Formula & Space group & System & Functional & Remark & Result \\
\hline
Cu3CaO4 & #223 & neutral vacancy on the oxygen sublattice (V_{O}), oxygen chemical potential at its upper limit & ML-r2SCAN meta-GGA & - & ΔEf 2.92 eV \\
HfAl2Tl2CdBr10 & P21 & - & ML-r2SCAN+rVV10 & - & effective mass of a hole (m*h) 4.5 mₑ \\
junction between GaAs1−xSbx (x = 0.875) and In0.4375Al0.375Ga0.1875As on a (001) InAs substrate & - & - & ML-HSE06 with spin–orbit coupling & this method failed a lab check & hole barrier from the first layer into the second layer 0.58 eV \\
Tl4SnS4 & P63/mcm & - & ML-r2SCAN+rVV10 & - & bulk modulus K 26.2 GPa \\